At the ML-r2SCAN level, VMnAlC [P-3m1] shows a plasma frequency of 3.04 eV.

According to ML-r2SCAN, the B impurity in Al at T = 400 K has a free energy of segregation to grain boundaries of -0.88 eV.